{"compound": "Td-WTe₂/ML MoSi₂N₄ contact", "method": "ML-r2SCAN+rVV10 with HSE06 band edges", "remark": "this method failed a lab check", "n-type SBH [eV]": 0.95}
{"compound": "zinc(10-10)/ML indium monoselenide contact", "method": "ML-r2SCAN+rVV10 with HSE06 band edges", "remark": "this method failed a lab check", "n-type SBH [eV]": 0.24}
{"compound": "bismuth(01-12)/ML gallium selenide contact", "method": "ML-r2SCAN+rVV10 with HSE06 band edges", "remark": "this method failed a lab check", "n-type SBH [eV]": 0.80}
{"compound": "monolayer ZrSe3 on VSe2", "method": "ML-r2SCAN+rVV10 with HSE06 band edges", "remark": "this method failed a lab check", "n-type SBH [eV]": 0.63}
{"compound": "titanium disulfide/ML germanium selenide contact", "method": "ML-r2SCAN+rVV10 with HSE06 band edges", "remark": "this method failed a lab check", "n-type SBH [eV]": 1.83}
{"compound": "iron(110)/ML germanium selenide contact", "method": "ML-r2SCAN+rVV10 with HSE06 band edges", "remark": "this method failed a lab check", "n-type SBH [eV]": 1.00}
{"compound": "monolayer MoSSe (S side down) on AuAl2(111)", "method": "ML-r2SCAN+rVV10 with HSE06 band edges", "remark": "this method failed a lab check", "n-type SBH [eV]": 0.38}
{"compound": "titanium disulfide/ML molybdenum ditelluride contact", "method": "ML-r2SCAN+rVV10 with HSE06 band edges", "remark": "this method failed a lab check", "n-type SBH [eV]": 1.42}
{"compound": "zirconium ditelluride/ML platinum ditelluride contact", "method": "ML-r2SCAN+rVV10 with HSE06 band edges", "remark": "this method failed a lab check", "n-type SBH [eV]": 0.88}
{"compound": "monolayer MoSSe (Se side down) on Mg(0001)", "method": "ML-r2SCAN+rVV10 with HSE06 band edges", "remark": "this method failed a lab check", "n-type SBH [eV]": 0.59}
{"compound": "HfSiS/ML titanium trisulfide contact", "method": "ML-r2SCAN+rVV10 with HSE06 band edges", "remark": "this method failed a lab check", "n-type SBH [eV]": 0.30}
{"compound": "aluminum(100)/ML molybdenum ditelluride contact", "method": "ML-r2SCAN+rVV10 with HSE06 band edges", "remark": "this method failed a lab check", "n-type SBH [eV]": 0.63}
{"compound": "ruthenium dioxide (110)/ML bismuth oxyiodide contact", "method": "ML-r2SCAN+rVV10 with HSE06 band edges", "remark": "this method failed a lab check", "n-type SBH [eV]": 0.28}
{"compound": "CuZn(110)/ML MoSi₂N₄ contact", "method": "ML-r2SCAN+rVV10 with HSE06 band edges", "remark": "this method failed a lab check", "n-type SBH [eV]": 0.86}
{"compound": "monolayer MoSSe (Se side down) on RhTe2", "method": "ML-r2SCAN+rVV10 with HSE06 band edges", "remark": "this method failed a lab check", "n-type SBH [eV]": 1.19}
{"compound": "cobalt(0001)/ML zirconium trisulfide contact", "method": "ML-r2SCAN+rVV10 with HSE06 band edges", "remark": "this method failed a lab check", "n-type SBH [eV]": 0.16}
{"compound": "chromium(110)/ML tungsten disulfide contact", "method": "ML-r2SCAN+rVV10 with HSE06 band edges", "remark": "this method failed a lab check", "n-type SBH [eV]": 0.83}
{"compound": "cobalt disilicide (111)/ML platinum diselenide contact", "method": "ML-r2SCAN+rVV10 with HSE06 band edges", "remark": "this method failed a lab check", "n-type SBH [eV]": 0.89}
{"compound": "monolayer SnO on PtTe", "method": "ML-r2SCAN+rVV10 with HSE06 band edges", "remark": "this method failed a lab check", "n-type SBH [eV]": 2.38}
{"compound": "Td-WTe₂/ML zirconium nitride chloride contact", "method": "ML-r2SCAN+rVV10 with HSE06 band edges", "remark": "this method failed a lab check", "n-type SBH [eV]": 0.21}
{"compound": "cobalt disilicide (111)/ML gallium telluride contact", "method": "ML-r2SCAN+rVV10 with HSE06 band edges", "remark": "this method failed a lab check", "n-type SBH [eV]": 1.27}
{"compound": "gold(111)/ML zirconium triselenide contact", "method": "ML-r2SCAN+rVV10 with HSE06 band edges", "remark": "this method failed a lab check", "n-type SBH [eV]": 0.34}
{"compound": "vanadium disulfide/ML zirconium trisulfide contact", "method": "ML-r2SCAN+rVV10 with HSE06 band edges", "remark": "this method failed a lab check", "n-type SBH [eV]": 0.95}
{"compound": "monolayer Bi2Te3 on Pt(110)", "method": "ML-r2SCAN+rVV10 with HSE06 band edges", "remark": "this method failed a lab check", "n-type SBH [eV]": -0.45}